Machine-learning estimates, not calculations

Formula	Space group	Case	Theory	Remark	Result
elemental silicon (Si)	-	H interstitial adjacent to substitutional P	ML-estimated HSE06 hybrid DFT	shallow levels aren't counted	(0/+2) thermodynamic transition level above the valence band edge 0.08 eV
hafnium dioxide (HfO₂)	Pca2₁, no. 29	Ni interstitial adjacent to Sr incorporated on the Hf sublattice	ML-HSE06 hybrid DFT	shallow levels aren't counted	(+1/+2) thermodynamic transition level above the valence band edge 1.19 eV
corundum (aluminium oxide)	-	Cu interstitial adjacent to the C interstitial	estimated HSE06 hybrid DFT	shallow levels aren't counted	(+3/+6) thermodynamic transition level above the valence band edge 1.49 eV
4H-SiC	P63mc	Ge on Si's site next to S on Si's site	ML-predicted HSE06 hybrid DFT	shallow levels aren't counted	(+1/+2) thermodynamic transition level above the valence band edge 1.93 eV